orthorhombic BiGaO₂(CO₃) in No. 62
functional: ML-r2SCAN+rVV10
formation energy: -1.65 eV per atom

triclinic Ti₁₅Sn₄RuO₄₀ in No. 2
functional: ML-r2SCANh
formation energy: -2.95 eV per atom

rhombohedral Hf₂IrAl₃ in No. 166
functional: ML-r²SCAN
formation energy: -0.78 eV per atom

MgIr2Te3 in P-3m1
functional: ML-r2SCAN+rVV10
formation energy: -0.29 eV per atom

monoclinic LiAg₃Sn in No. 11
functional: ML-r²SCAN
formation energy: -0.11 eV per atom

Hg2NpO4 in C2/m
functional: ML-r2SCAN+U
formation energy: -1.86 eV per atom

cubic Rh₁₆Be₁₃ in No. 217
functional: ML-r²SCAN
formation energy: -0.49 eV per atom

monoclinic MgAu₂SnS₄ in No. 3
functional: ML-r²SCAN
formation energy: -0.59 eV per atom